Estimates, from a fitted model

Columns: ML-estimated high-frequency dielectric constant; ML-estimated band-gap energy [eV]; ML-estimated atomic volume Ω [Å³]; ML-estimated formation enthalpy [eV/atom]
DyNbO6Zr 4.70 4.12 12.36 -3.5